Machine-learning estimates, not calculations

[estimated HSE] 4H-SiC, complex of a Sn-on-C substitution and a Sn-on-C substitution (remark: shallow levels aren't counted): (+1/0) charge transition level above the VBM = 1.2 eV
[surrogate HSE] AlAs, complex of a vacant As site and O in an interstitial position: E_bind (p-type limit, EF = Ev, isolated defects minus complex) = 1 eV
[ML-HSE] alpha-quartz SiO2 (P3221, No. 154), complex of a C-on-O substitution and an O self-interstitial (remark: shallow levels aren't counted): (0/-1) charge transition level below the CBM = 2.62 eV
[ML-estimated HSE] monoclinic HfO2 (P21/c, No. 14), complex of a F-on-O substitution and an I-on-O substitution (remark: shallow levels aren't counted): (+4/+2) charge transition level above the VBM = 0.89 eV
[ML-estimated HSE] rutile GeO2, vacancy-mediated Fe diffusion on the Ge sublattice, 4- charge state: migration barrier = 2.67 eV
[ML-estimated HSE] Si, complex of substitutional B and substitutional Ga: E_bind ((B(Si)–Ga(Si))′ from B(Si)′ + Ga(Si)′ + h⁺, isolated defects minus complex) = -0.02 eV
[estimated HSE] GaSb, complex of a Cd-on-Ga substitution and a vacant Ga site: E_bind ((Cd(Ga)–Va(Ga))′′ from Cd(Ga)′ + Va(Ga)′, isolated defects minus complex) = 0.05 eV
[surrogate HSE] BN (F-43m, No. 216), complex of a Ta-on-B substitution and Cu in an interstitial position (remark: shallow levels aren't counted): (+3/+2) charge transition level above the VBM = 2.4 eV
[ML-predicted HSE] 2H-WSe2, complex of a Re-on-W substitution and a S-on-Se substitution (remark: shallow levels aren't counted): (0/-1) charge transition level above the VBM = 1.4 eV
[estimated HSE] rutile SnO2 (P42/mnm), Ga on O's site next to interstitial Fe (remark: shallow levels aren't counted): (+5/+3) charge transition level below the CBM = 1.72 eV
[ML-predicted HSE] hexagonal La2O3, Lu hopping between interstitial positions, 3+ charge state: migration barrier = 1.59 eV
[ML-predicted HSE] alpha-Al2O3 (R-3c), interstitial C next to interstitial Fe (remark: shallow levels aren't counted): (+6/+3) charge transition level above the VBM = 1.47 eV